These calculated values have been blurred a little, so none is exact

When a nearest-neighbor pair of a missing molybdenum atom and a Re_Mo substitution in 2H-MoS2 in P63/mmc is calculated with approximate HSE06 (remark: the donor level of Re_Mo is probably too deep), the fixed-charge binding energy for Re_Mo(+1) + v_Mo(-1) → Re_Mo–v_Mo(0) is 0.11 eV.
We ran approximate HSE06 on a complex of F in place of one O atom and substitutional Hf on the Ga sublattice in monoclinic Ga2O3 and found that its fixed-charge binding energy (q = +2) is -1.01 eV.
When interstitial O next to interstitial O in hexagonal La2O3 is calculated with approximate HSE06, the defect-pair binding energy for O_i(0) + O_i(0) → O_i–O_i(0) is -0.67 eV.
When the 1NN complex of Be substituting for Al with the Be_Al substitutional defect in zinc-blende AlAs is calculated with approximate HSE06, the complex binding energy for total charge -1 is -0.14 eV.
We ran approximate HSE06 on the nearest-neighbour pair of the Y_Ti substitutional defect and Y at a site normally held by Ti in anatase TiO2 (remark: the host may rearrange around Y_Ti–Y_Ti(+1); the host may rearrange around Y_Ti(+1)) and found that its fixed-charge binding energy (q = +1) is 0.54 eV.
We ran approximate HSE06 on interstitial H beside substitutional C on the N sublattice in wurtzite GaN and found that its binding energy of the pair in charge state 0 is 1.26 eV.
When Al at a site normally held by Y next to Si occupying one Y site in cubic Y2O3 is calculated with approximate HSE06, the defect-pair binding energy for Al_Y(0) + Si_Y(+1) → Al_Y–Si_Y(+1) is 0.8 eV.
When the H_i defect directly beside the Hf_In substitutional defect in bixbyite In2O3 is calculated with approximate HSE06, the pair binding energy (Hf_In(+1) + H_i(+1) → Hf_In–H_i(+2)) is -0.7 eV.
When a complex of substitutional N on the Si site and an extra Ni atom between lattice sites at nearest-neighbour separation in silicon is calculated with approximate HSE06, the pair binding energy at total charge +1 is 0.46 eV.
We ran approximate HSE06 on Ca on Hf's site next to Sr on Hf's site in monoclinic HfO2 (remark: the host may rearrange around Ca_Hf–Sr_Hf(-2); the host may rearrange around Ca_Hf(0)) and found that its energy lowering upon pairing, Ca_Hf(0) + Sr_Hf(-2) → Ca_Hf–Sr_Hf(-2) is 1.47 eV.
We ran approximate HSE06 on the Cl_C-C_i complex in 4H-SiC (remark: Cl_C–C_i(+1) has rearranged away from the named sites) and found that its pair binding energy (Cl_C(+1) + C_i(0) → Cl_C–C_i(+1)) is 4.6 eV.
When the Mg_Al-N_O complex in alpha-Al2O3 is calculated with approximate HSE06, the binding energy of the pair in charge state +1 is 1.21 eV.
We ran approximate HSE06 on a H_i interstitial beside an extra, interstitial F atom in crystalline InGaZnO4, with Ga and Zn ordered in rows (remark: F_i can rearrange into a lower defect) and found that its equilibrium binding energy at the conduction band's bottom is 0.82 eV.
When O on the N sublattice adjacent to one S atom in place of a host N atom in wurtzite AlN is calculated with approximate HSE06, the binding energy of the complex formed via O_N(+1) + S_N(+1) → O_N–S_N(+2) is -0.56 eV.
When P on the C site beside N replacing a C atom in C in Fd-3m is calculated with approximate HSE06, the defect-pair binding energy for N_C(+1) + P_C(+1) → N_C–P_C(+2) is -0.43 eV.
We ran approximate HSE06 on Al on Zr's site next to interstitial F in monoclinic ZrO2 (remark: Al_Zr–F_i(0) can rearrange into a lower defect; Al_Zr–F_i can rearrange into a lower defect; the host may rearrange around F_i(0); F_i can rearrange into a lower defect) and found that its energy gain upon Al_Zr(0) + F_i(0) → Al_Zr–F_i(0) is 2.01 eV.